amorphous Si0.8Zr0.2O2/4H-SiC gate stack by ML-r2SCAN with hybrid band edges (remark: a learned potential made the glass; this method failed a lab check) -> conduction-edge offset (barrier for electrons) 2.38 eV
SrScIO6 (P-31c) by ML-DFT (r2SCAN) -> bulk modulus K 93 GPa
SrSn(010) [Cmcm] on top of TiGe2(001) [Fddd], lattice match 3 by ML-r2SCAN+rVV10 (remark: this method failed a lab check) -> work per unit area to separate the interface into two free surfaces 1.23 J/m²
β-AlGaO3/β-AlIn0.5Ga0.5O3 interface on a (001) β-Ga2O3 substrate by an ML model of a dielectric-dependent hybrid+SOC (remark: this method failed a lab check) -> valence band offset of β-AlGaO3 with respect to β-AlIn0.5Ga0.5O3 -0.17 eV
trigonal Sr8MgIn2Te3Rh21 (No. 157) by ML-DFT (r2SCAN) -> shear modulus 40.2 GPa
glassy Ag60Te40 (at.%) by ML-r2SCAN+rVV10 (remark: a learned potential made the glass) -> energy of formation ΔE_f 0.02 eV/atom
monoclinic thorium iron silicide (ThFe3Si2) (No. 12), (20-1) face by ML-DFT (PBEsol) -> work function Φ 3.31 eV
hexagonal Ti2LiCO2(10-13) (No. 194) by ML-DFT (r2SCAN) -> work function Φ 3.15 eV
rhombohedral Th5N4H8(10-17) (No. 166) by ML-DFT (r2SCAN) -> specific surface energy 0.84 J/m²
hexagonal Ta2Hf7C6Te3 (No. 193) by ML-DFT (r2SCAN) -> predicted energy band gap 0.00 eV
monoclinic lutetium niobium oxide (LuNbO4) (No. 15) by ML-DFT (r2SCAN) -> orientation-averaged linear expansion coefficient α(300 K) 9.4 ppm/K
rhombohedral vanadium platinum nitride (V2Pt2N) (No. 166), (11-26) face by ML-RPBE -> nitrogen adsorption energy calculated with the RPBE functional -0.82 eV
rhombohedral La5Sn2Ge7Pb3(01-12) (No. 146) by ML-r2SCAN+rVV10 -> specific surface energy 0.80 J/m²
rhombohedral ZnMgGe2O6 (No. 146) by ML-r2SCAN+U (remark: without LO-TO splitting) -> ω_max(Γ) 722 cm^-1
hexagonal Ru (No. 194), In in dilute solid solution by ML-DFT (r2SCAN) -> enthalpy of solution from the pure element 1.22 eV
triclinic K3AlMo2O14As2 (No. 2) by ML-DFT (r2SCAN) -> electronic dielectric constant 2.93